Estimated by a model fitted to DFT

{"formula": "LaRh2(111) on top of ScNi2(111)", "xc": "ML-estimated r2SCAN+rVV10", "work of separation (WoS) [J/m²]": 3.47}
{"formula": "strontium hafnate (010) on top of iron diarsenide (101)", "xc": "ML-estimated r2SCAN+rVV10", "work of separation (WoS) [J/m²]": 1.3}
{"formula": "indium(001) on top of Hf3Te2(001)", "xc": "ML-estimated r2SCAN+rVV10", "work of separation (WoS) [J/m²]": 0.45}
{"formula": "lanthanum oxysulfide (01-11) on top of strontium titanate (100)", "xc": "ML-estimated r2SCAN+rVV10", "work of separation (WoS) [J/m²]": 1.45}